interface of InGaAs (In content 6.25%) with Al$_{0.4375}$Ga$_{0.5625}$As$_{0.625}$P$_{0.375}$, strained to AlAs$_{0.4375}$P$_{0.5625}$ (001) | ML-HSE06 + SOC (remark: this method failed a lab check) | conduction band offset E$_{c}$(second layer) − E$_{c}$(first layer): 0.2 eV
interface of Zn$_{0.6875}$Mg$_{0.3125}$Se$_{0.0625}$Te$_{0.9375}$ with InPSb (Sb content 12.5%), strained to In$_{0.625}$Al$_{0.375}$As (001) | ML-HSE06 + SOC (remark: this method failed a lab check) | conduction band offset E$_{c}$(second layer) − E$_{c}$(first layer): -1.2 eV
Si0.6875Ge0.3125/Al0.3125Ga0.6875As on Ge(001) | ML-HSE06 + SOC (remark: this method failed a lab check) | conduction band offset E$_{c}$(second layer) − E$_{c}$(first layer): 0.6 eV
interface of InGaAs (In content 62.5%) with In$_{0.3125}$Al$_{0.6875}$As$_{0.75}$Sb$_{0.25}$, strained to InP (001) | ML-HSE06 + SOC (remark: this method failed a lab check) | conduction band offset E$_{c}$(second layer) − E$_{c}$(first layer): 0.9 eV
interface of In$_{0.4375}$Ga$_{0.5625}$As$_{0.8125}$P$_{0.1875}$ with AlAsSb (Sb content 62.5%), strained to InAs (001) | ML-HSE06 + SOC (remark: this method failed a lab check) | conduction band offset E$_{c}$(second layer) − E$_{c}$(first layer): 1.0 eV
ZnS0.3125Te0.6875/In0.375Al0.625P on GaAs(001) | ML-HSE06 + SOC (remark: this method failed a lab check) | conduction band offset E$_{c}$(second layer) − E$_{c}$(first layer): -0.3 eV
interface of In$_{0.125}$Al$_{0.3125}$Ga$_{0.5625}$As with SiGe (Ge content 96.875%), strained to Si$_{0.75}$Ge$_{0.25}$ (001) | ML-HSE06 + SOC (remark: this method failed a lab check) | conduction band offset E$_{c}$(second layer) − E$_{c}$(first layer): 0.0 eV
interface of ZnCdS (Zn content 56.25%) with In$_{0.125}$Al$_{0.875}$As$_{0.6875}$Sb$_{0.3125}$, strained to In$_{0.82}$Al$_{0.18}$As (001) | ML-HSE06 + SOC (remark: this method failed a lab check) | conduction band offset E$_{c}$(second layer) − E$_{c}$(first layer): 0.7 eV
In0.9375Ga0.0625P/ZnSe0.625Te0.375 on Zn0.6875Cd0.3125S(001) | ML-HSE06 + SOC (remark: this method failed a lab check) | conduction band offset E$_{c}$(second layer) − E$_{c}$(first layer): 0.5 eV
interface of ZnMgS (Zn content 18.75%) with Si$_{0.09375}$Ge$_{0.78125}$Sn$_{0.125}$, strained to Al$_{0.5}$Ga$_{0.5}$P (001) | ML-HSE06 + SOC (remark: this method failed a lab check) | conduction band offset E$_{c}$(second layer) − E$_{c}$(first layer): -0.6 eV
interface of In$_{0.1875}$Al$_{0.0625}$Ga$_{0.75}$As with In$_{0.1875}$Al$_{0.375}$Ga$_{0.4375}$As$_{0.75}$Sb$_{0.25}$, strained to In$_{0.25}$Ga$_{0.75}$As (001) | ML-HSE06 + SOC (remark: this method failed a lab check) | conduction band offset E$_{c}$(second layer) − E$_{c}$(first layer): 0.4 eV
interface of InGaAs (In content 50%) with InAlAs (In content 62.5%), strained to In$_{0.4375}$Ga$_{0.5625}$P (001) | ML-HSE06 + SOC (remark: this method failed a lab check) | conduction band offset E$_{c}$(second layer) − E$_{c}$(first layer): 0.3 eV
In0.0625Ga0.9375As/In0.8125Ga0.1875As0.125P0.875 on InP(001) | ML-HSE06 + SOC (remark: this method failed a lab check) | conduction band offset E$_{c}$(second layer) − E$_{c}$(first layer): 0.1 eV
AlP0.5Sb0.5/In0.375Al0.125Ga0.5As on GaAs(001) | ML-HSE06 + SOC (remark: this method failed a lab check) | conduction band offset E$_{c}$(second layer) − E$_{c}$(first layer): -0.1 eV
interface of GaAsSb (Sb content 37.5%) with HgZnSe (Hg content 50%), strained to In$_{0.55}$Ga$_{0.45}$As (001) | ML-HSE06 + SOC (remark: this method failed a lab check) | conduction band offset E$_{c}$(second layer) − E$_{c}$(first layer): -0.6 eV
interface of InSb with CdMgTe (Cd content 56.25%), strained to Hg$_{0.625}$Zn$_{0.375}$Te (001) | ML-HSE06 + SOC (remark: this method failed a lab check) | conduction band offset E$_{c}$(second layer) − E$_{c}$(first layer): 0.7 eV